Estimated by a model fitted to DFT

HfSiO4 [I41/amd], Be on Si's site next to Zn on Si's site / estimated hybrid DFT (HSE06) (remark: shallow levels aren't counted) / trap level E_t − E_v (−/2−): 1.87 eV
α-aluminum oxide [R-3c], La incorporated on the Al sublattice complexed with Ni incorporated on the Al sublattice / ML-estimated hybrid DFT (HSE06) (remark: shallow levels aren't counted) / trap level E_t − E_v (2−/3−): 7.6 eV
cuprite (copper(I) oxide), Al incorporated on the Cu sublattice complexed with an interstitial H atom / surrogate hybrid DFT (HSE06) / E_b for neutral pair from neutral constituents (positive if bound): 0.18 eV
diamond (carbon), native C interstitial complexed with an interstitial vanadium atom / ML-estimated hybrid DFT (HSE06) / E_b for Fermi level at the valence band maximum (positive if bound): 2.19 eV
aluminum arsenide (AlAs), Sb_{i} migration, 3+ charge state / surrogate DFT (r2SCAN) / migration barrier: 1.67 eV
HfZrO4 [Pc], Ca on Zr's site next to Ta on Hf's site, an ordered alloy / surrogate hybrid DFT (HSE06) / E_b for Ca_{Zr}²⁻ + Ta_{Hf}³⁻ -> (Ca_{Zr}–Ta_{Hf})⁵⁻ (positive if bound): -0.61 eV
SiC [F-43m], Mg migration by the vacancy mechanism, 3C, on C's site, paired with a vacancy of C, charge -4 / ML-DFT (r2SCAN) / migration barrier: 4.7 eV
zinc-blende ZnS, Hf_{i} migration, 4+ charge state / ML-estimated DFT (r2SCAN) / migration barrier: 1.86 eV
gallium nitride (GaN), In incorporated on the Ga sublattice complexed with a Ga vacancy / surrogate hybrid DFT (HSE06) / E_b for In_{Ga}⁰ + V_{Ga}²⁻ -> (In_{Ga}–V_{Ga})²⁻ (positive if bound): 0.12 eV
silicon (Si), substitutional Pd atom complexed with an interstitial Co atom / ML-estimated hybrid DFT (HSE06) (remark: shallow levels aren't counted) / trap depth E_c − E_t (+/0): 0.66 eV
β-silicon nitride, Mg incorporated on the Si sublattice complexed with Zr incorporated on the Si sublattice / ML-hybrid DFT (HSE06) / E_b for Fermi level at the conduction band minimum (positive if bound): -1.87 eV
zinc telluride (ZnTe), Hf_{i} migration, 4+ charge state / estimated DFT (r2SCAN) / migration barrier: 1.58 eV
zinc selenide (ZnSe), vacancy-assisted diffusion of substitutional As on Se sites, 3+ charge state / ML-estimated DFT (r2SCAN) / migration barrier: 1.52 eV
GeO2 [P42/mnm], Sb migration by the interstitial mechanism, rutile, charge -1 / ML-estimated DFT (r2SCAN) / migration barrier: 0.94 eV
germanium (Ge), substitutional Br atom complexed with a substitutional C atom / ML-hybrid DFT (HSE06) / E_b for Br_{Ge}⁰ + C_{Ge}⁰ -> (Br_{Ge}–C_{Ge})⁰ (positive if bound): 0.77 eV
fluorite calcium fluoride, Te incorporated on the F sublattice complexed with Zn incorporated on the Ca sublattice / ML-hybrid DFT (HSE06) (remark: shallow levels aren't counted) / trap level E_t − E_v (5+/3+): 0.91 eV
monoclinic gallium(III) oxide, interstitial F atom complexed with a native Ga interstitial / ML-hybrid DFT (HSE06) / E_b for neutral pair from neutral constituents (positive if bound): 3.68 eV
α-quartz silica [P3221], N incorporated on the O sublattice complexed with Re incorporated on the Si sublattice / ML-hybrid DFT (HSE06) / E_b for N_{O}⁰ + Re_{Si}²⁺ -> (N_{O}–Re_{Si})²⁺ (positive if bound): 2.04 eV
indium phosphide (InP), Y incorporated on the In sublattice complexed with an interstitial Cl atom / ML-hybrid DFT (HSE06) (remark: shallow levels aren't counted) / trap level E_t − E_v (+/−): 0.85 eV
monoclinic HfO2 [P21/c], Al on Hf's site next to Te on O's site / ML-estimated hybrid DFT (HSE06) / E_b for Al_{Hf}⁺ + Te_{O}⁶⁺ -> (Al_{Hf}–Te_{O})⁷⁺ (positive if bound): 3.87 eV
zinc-blende boron nitride, interstitial Cu atom complexed with an interstitial Fe atom / ML-predicted hybrid DFT (HSE06) / E_b for neutral pair from neutral constituents (positive if bound): 1.55 eV
A-type lanthana, C incorporated on the La sublattice complexed with an interstitial F atom / estimated hybrid DFT (HSE06) / E_b for C_{La}⁻ + F_{i}⁻ -> (C_{La}–F_{i})²⁻ (positive if bound): 0.68 eV
rhombohedral perovskite LAO, Be incorporated on the Al sublattice complexed with Mg incorporated on the Al sublattice / ML-predicted hybrid DFT (HSE06) / E_b for neutral pair from neutral constituents (positive if bound): 0.74 eV
m-zirconium dioxide, Fe incorporated on the Zr sublattice complexed with Nb incorporated on the Zr sublattice / ML-estimated hybrid DFT (HSE06) / E_b for Fe_{Zr}⁰ + Nb_{Zr}⁺ -> (Fe_{Zr}–Nb_{Zr})⁺ (positive if bound): 0.11 eV